# Approximate values from a learned model for known or invented materials

Crystal & Space group & Case & Theory & Remark & Result \\
\hline
C₁₃H₁₈N₄O₃S & P1̄, triclinic & - & ML-r2SCAN+rVV10 & - & mh* 10 mₑ \\
Sc5Sn3 on InGaAs2(001) & - & - & ML-r2SCAN with HSE06 band edges & this method failed a lab check & barrier height ΦBn -0.3 eV \\
PbI₂(0001) [4H polytype] covered by Mg₂PN₃(100) & - & - & ML-r2SCAN+rVV10 with HSE06 band edges & - & valence-band edge of Mg₂PN₃ above that of PbI₂ 1.8 eV \\
Cu13Na3Nb9O36 & F-43m & - & ML-r2SCAN & - & E_form -1.9 eV atom⁻¹ \\
amorphous Si63Ti21Ca9B7 oxide & - & - & ML-r2SCAN+rVV10 & a learned potential made the glass & density (d) 2.5 g/cm³ \\
Ti₃Co₃AsP₂ & P3, trigonal & - & ML-r2SCAN & - & bulk modulus K 203 GPa \\
BaAg2O4 & I41/a & - & ML-r2SCAN & - & E_form -1.1 eV atom⁻¹ \\
AgGaN₂ & R3̄m, rhombohedral & - & ML-r2SCANh & - & electronic part of the relative permittivity (εel) 9 \\
Li₆Mn₂SnO₉ & P3₁12, trigonal & - & ML-r2SCAN & without LO-TO splitting & top zone-centre optical mode 694 cm^-1 \\
NaYO2 & C2/c & (110) surface, from the bulk band edges & ML-HSE06 & - & ionization potential 5.3 eV \\
Ti₄Rh₃Cu₄ & Immm, orthorhombic & - & ML-r2SCAN & - & shear elastic modulus 61 GPa \\
Ca2Ir3GeZn4 & P-4m2 & - & ML-r2SCAN & - & shear elastic modulus 26 GPa \\
interface between PtY and amorphous HfO₂, with 7 interfacial O atoms per nm² & - & - & ML-r2SCAN & a learned potential made the glass & work of adhesion Wad for rigid separation 3.6 J/m^2 \\
amorphous Te₇₁Sb₂₉ & - & - & ML-r2SCAN+rVV10 & a learned potential made the glass & elastic modulus (E) 21 GPa \\
Na₄SnTiO₆ & P1̄, triclinic & - & ML-r2SCAN+U & without LO-TO splitting & top zone-centre optical mode 651 cm^-1 \\
Ag(001) on Ga₂O₃(011̄2) (corundum type) & - & - & ML-r2SCAN+rVV10 & this method failed a lab check & W_sep 1.1 J/m^2 \\
Al(111) contact on K₂PtS₂(001) & - & - & ML-r2SCAN+rVV10 with HSE06 band edges & this method failed a lab check & barrier height ΦBn 1.9 eV \\
ordered Al₂Te₀.₇₅Se₄S₀.₂₅ & I4/m, tetragonal & - & ML-r2SCAN+rVV10 & - & bulk modulus K 28 GPa \\
In0.3125Ga0.6875As/Al0.0625Ga0.9375P0.875Sb0.125 on GaAs(001) & - & - & ML-HSE06 + spin-orbit coupling & this method failed a lab check & conduction-band edge of Al₀.₀₆₂₅Ga₀.₉₃₇₅P₀.₈₇₅Sb₀.₁₂₅ above that of In₀.₃₁₂₅Ga₀.₆₈₇₅As 0.4 eV \\
Sc₅Ge & Cmmm, orthorhombic & - & ML-r2SCAN & - & intraband plasma frequency 2.2 eV \\
ErAu/AlN(0001̄) stack & - & - & ML-r2SCAN & - & interfacial energy 1.4 J/m^2 \\
amorphous TiO₂-Al₂O₃-SiO₂ (25.8 mol% Al₂O₃ and 18.9 mol% SiO₂, balance TiO₂) & - & - & an ML model of a learned potential & - & mass per unit volume 3.4 g/cm³ \\
Re(0001) on rock salt-structured SrO(001) & - & - & ML-r2SCAN+rVV10 with HSE06 band edges & - & barrier height ΦBn 2.0 eV \\
BaMoO₄(001) covered by PbS(100) & - & - & ML-r2SCAN+rVV10 with HSE06 band edges & - & valence-band edge of PbS above that of BaMoO₄ 3.8 eV \\